Estimates, from a fitted model

MoC? ML-estimated Young's modulus is 769 GPa.

RbNbSi3O9? ML-estimated highest phonon frequency is 1137 cm⁻¹.